Estimates, from a fitted model

For each compound: ML-estimated bandgap [eV]; ML-estimated highest phonon frequency [wavenumbers]
Cu₀.₀₃Li₀.₉₇GaO₂ = 3.96, 731
BaAu2FeS4 = 1.07, 381
RbS₃I = 2.34, 471
Na₁.₈Tl₀.₂BaSnS₄ = 2.91, 367
La₅Pd₀.₀₂Pt₁.₉₈O₁₂ = 1.91, 670
LaCuMo2O8 = 1.95, 893
Rb₃AgSn₃S₈ = 2.28, 371
Cu₄Si(PSe₃)₄ = 1.89, 576
LaMg₂Ta₀.₁V₀.₉N₄ (Pmn2₁, no. 31) = 2.39, 850
EuCdSiS₄ = 2.64, 508
AgCsI₂ (Cmcm, no. 63) = 3.51, 123
MnTe0.25Hf0.75O3 (R-3) = 2.94, 750
CP₃N₂Br₁₃ (P2₁, no. 4) = 3.22, 1084
K₁₀Cu₄Ge₄S₁₇ = 2.34, 435
AgRhF6 = 1.29, 577
ordered CaTe₀.₇₅Se₀.₂₅ (R-3m, no. 166) = 3.57, 205